Source of all values: a machine-learned model estimating the named method's output, not calculations or measurements. Some random noise has been added.

The ML-predicted DFT (r2SCAN) prediction for the segregation energy per dopant atom of a substitutional Ga atom at the Mo3Si/Si(110) interface (remark: an idealized interface) is about -0.5 eV.
For a single Co interstitial at the interface of Nb3Ir (relaxed from COD 4124664) on Si(111) (remark: an idealized interface), the dopant segregation energy (best interface site relative to the semiconductor interior, negative if the interface is preferred) expected from ML-predicted DFT (r2SCAN) is about -1.6 eV.
Estimated dopant segregation energy (best interface site relative to the semiconductor interior, negative if the interface is preferred) for substitutional B on the Si site at the interface of Ag on SiGe(001) (remark: an idealized interface) (ML-predicted DFT (r2SCAN)): 0.8 eV.
With ML-predicted DFT (r2SCAN), the interfacial segregation energy (energy at the preferred interface site, taking the semiconductor interior as zero) for interstitial Mn at the interface that SiGe(001) forms with NiAs (remark: an idealized interface) is -2.2 eV.
The interface segregation energy (lowest-energy interface site minus semiconductor bulk site) that ML-predicted DFT (r2SCAN) assigns to the V/Si(110) interface with the B_i defect (remark: an idealized interface) is -3.4 eV.
ML-predicted DFT (r2SCAN) puts the segregation energy for the Sc interstitial at an interface site in the PdGa5/Si(110) stack (remark: an idealized interface) at about -2.30 eV.
Turning to the Ga_Si substitutional defect in the interfacial region of IrGe/Si(111) (remark: an idealized interface), the ML-predicted DFT (r2SCAN) segregation energy per atom (most stable interface position minus a position inside the semiconductor) amounts to about -0.38 eV.
Applied to P at a site normally held by Ge at the LaIr2/Ge(001) interface (remark: an idealized interface), ML-predicted DFT (r2SCAN) gives the interfacial segregation energy (energy at the preferred interface site, taking the semiconductor interior as zero) as -1.6 eV.
Our ML-predicted DFT (r2SCAN) estimate of the segregation energy (final minus initial energy as the dopant leaves the semiconductor interior for the best interface site) for substitutional In at the plane of contact between Pd5B2 (relaxed from COD 1525620) and Si(111) (remark: an idealized interface) is -1.9 eV.
As for substitutional Sn on the Si site where Cu3Se2 (relaxed from COD 9009856) meets Si(001) (remark: an idealized interface), the segregation energy (energy change on moving the dopant from inside the semiconductor to its most stable interface site) with ML-predicted DFT (r2SCAN) comes out at -0.8 eV.
ML-predicted DFT (r2SCAN) segregation energy per atom (most stable interface position minus a position inside the semiconductor) for a single Mo interstitial in the interfacial region of V3Ge/SiGe(110) (remark: an idealized interface): about -2.36 eV.
For a system consisting of the Sc_i defect at an interface site in the ZrRh3/Si(001) stack (remark: an idealized interface), the ML-predicted DFT (r2SCAN) minimum segregation energy (interface minus semiconductor interior, at the most favourable site) is about -3.1 eV.
The table lists the ML-predicted DFT (r2SCAN) interface segregation energy for a single Mn interstitial at the buried interface of Sb-covered Si(001) (remark: an idealized interface) as about -0.4 eV.
Turning to interstitial F at the plane of contact between Sr5Ge3 and Si(110) (remark: an idealized interface), the ML-predicted DFT (r2SCAN) dopant segregation energy (best interface site relative to the semiconductor interior, negative if the interface is preferred) amounts to -4.27 eV.
Result for Nb3Rh on Si(110) with Na at an interstitial site at the interface (remark: an idealized interface), ML-predicted DFT (r2SCAN) level, bulk-to-interface segregation energy: -0.83 eV.
